{"compound": "rhombohedral Na4Y3NpS8", "space_group": "#166", "system": "(10-11) surface, from the bulk band edges", "method": "ML-r2SCAN meta-GGA", "ionization potential [eV]": 3.9}
{"compound": "trigonal Rb6Li7Se14", "space_group": "#164", "method": "ML-r2SCAN+rVV10", "estimated band gap [eV]": 0.0}
{"compound": "Ga3PO7 (11-20)/CaO (100) junction, lattice match 2", "method": "ML-r2SCAN+rVV10", "remark": "this method failed a lab check", "work of separation [J/m²]": 1.7}
{"compound": "Al0.82As0.1Zn0.08 metallic glass", "method": "ML-r2SCAN+rVV10", "remark": "a learned potential made the glass", "density [g/cm³]": 3.7}
{"compound": "orthorhombic Ti2GeSi3", "space_group": "#59", "method": "ML-r2SCAN meta-GGA", "remark": "without LO-TO splitting", "highest zone-center phonon frequency [cm⁻¹]": 398}
{"compound": "a-Mg0.56Al0.29Ca0.15O1.15", "method": "ML-r2SCAN with HSE06's shift", "remark": "a learned potential made the glass; this method failed a lab check", "estimated Tauc gap [eV]": 4.6}
{"compound": "orthorhombic CeCuP2", "space_group": "#62", "method": "ML-r2SCAN meta-GGA", "formation energy [eV per atom]": -1.0}
{"compound": "tetragonal Li4NbTeH4O9", "space_group": "#122", "method": "ML-r2SCAN meta-GGA", "remark": "without LO-TO splitting", "highest zone-center phonon frequency [cm⁻¹]": 3322}
{"compound": "amorphous tantalum silicon lanthanum oxynitride (Ta0.52Si0.35La0.13O1.12N0.716)", "method": "ML-r2SCAN meta-GGA", "remark": "a learned potential made the glass", "formation energy [eV/atom]": -2.2}
{"compound": "Cu (110) contact to ML ZrS2", "method": "ML-r2SCAN+rVV10 with HSE06 band edges", "remark": "this method failed a lab check", "electron barrier [eV]": 0.4}
{"compound": "tetragonal GdPS4", "space_group": "#142", "system": "native S interstitial", "method": "ML-HSE06 hybrid DFT", "remark": "further charges may be stable", "transition level above valence band (+1/0) [eV]": 0.8}
{"compound": "SnCl2", "space_group": "Pbcn", "method": "ML-r2SCAN meta-GGA", "formation energy [eV per atom]": -1.2}